| Compound | Method | Remark | Electron barrier [eV] |
|---|---|---|---|
| Cu₃Au(111)/1L WSi₂N₄ junction | ML-r2SCAN+rVV10 with HSE06 band edges | this method failed a lab check | 1.4 |
| TaSe₂/1L WSe₂ junction | ML-r2SCAN+rVV10 with HSE06 band edges | this method failed a lab check | 1.8 |
| Pd(110)/1L MoS₂ junction | ML-r2SCAN+rVV10 with HSE06 band edges | this method failed a lab check | 0.9 |
| Cd(101̄0)/1L GaTe junction | ML-r2SCAN+rVV10 with HSE06 band edges | this method failed a lab check | 0.5 |